Pr2Si7Ni12Te2Mo in Cm by ML-DFT (r2SCAN) → ω_p,min 1.3 eV
Sr2NiGe in R3m by ML-r²SCAN+rVV10 → ω_p,min 1.4 eV
SnNiS in Pnma, #62 by ML-DFT (r2SCAN) → ω_p,min 0.8 eV
Sr4La4Ga3P2Ir7 in P3m1, #156 by ML-DFT (r2SCAN) → ω_p,min 1.2 eV
CuGa2S4 in Imma, #74 by ML-DFT (r2SCAN) → ω_p,min 0.8 eV
Sr2Ag3ZnIn4 in P-4m2, #115 by ML-DFT (r2SCAN) → ω_p,min 4.5 eV
Nb5Mo4Pt in P4/mmm, #123 by ML-DFT (r2SCAN) → ω_p,min 4.0 eV
Zr3Sb2 in Pnma by ML-DFT (r2SCAN) → ω_p,min 1.6 eV